Within ML-r2SCAN+rVV10, C12H28BrN in I-4 (remark: without LO-TO splitting) is found to have a highest phonon wavenumber at q = 0 (without LO–TO splitting) of 3250 cm-1.
Within ML-r2SCAN+U, YMnGaO5 in Pbam, orthorhombic (remark: without LO-TO splitting) is found to have a highest phonon wavenumber at q = 0 (without LO–TO splitting) of 766 cm-1.
Hf3Sn11PtO29 in Ibam was studied in ML-PBE0 (remark: without LO-TO splitting), where its highest phonon wavenumber at q = 0 (without LO–TO splitting) equals 807 cm-1.
Mn3V6Pt2Se8S8 in P321, trigonal was studied in ML-r2SCAN+rVV10 (remark: without LO-TO splitting), where its highest phonon wavenumber at q = 0 (without LO–TO splitting) equals 409 cm-1.
Within ML-r2SCAN+U, PrMoO4 in C2/c, monoclinic (remark: without LO-TO splitting) is found to have a highest phonon wavenumber at q = 0 (without LO–TO splitting) of 806 cm-1.
RbK2TbTa2O8 in P-3m1, trigonal was studied in ML-DFT-r2SCAN (remark: without LO-TO splitting), where its highest phonon wavenumber at q = 0 (without LO–TO splitting) equals 942 cm-1.
Ti4GaC3 MAX phase was studied in ML-DFT-r2SCAN (remark: without LO-TO splitting), where its highest phonon wavenumber at q = 0 (without LO–TO splitting) equals 698 cm-1.
Within ML-r2SCAN+rVV10, HfZr2O6 in P-3m1, trigonal (remark: without LO-TO splitting) is found to have a highest phonon wavenumber at q = 0 (without LO–TO splitting) of 709 cm-1.
Ti2Ir7 in R3, rhombohedral was studied in ML-DFT-r2SCAN (remark: without LO-TO splitting), where its highest phonon wavenumber at q = 0 (without LO–TO splitting) equals 255 cm-1.
Eu6Ga7O16 in I-43d, cubic was studied in ML-DFT-r2SCAN (remark: without LO-TO splitting), where its highest phonon wavenumber at q = 0 (without LO–TO splitting) equals 712 cm-1.
La2CuO4 in P4_2/ncm, tetragonal was studied in ML-r2SCAN+U (remark: without LO-TO splitting), where its highest phonon wavenumber at q = 0 (without LO–TO splitting) equals 596 cm-1.
Within ML-DFT-HSE06, Ba2Ta2O7 in P-1, triclinic (remark: without LO-TO splitting) is found to have a highest phonon wavenumber at q = 0 (without LO–TO splitting) of 909 cm-1.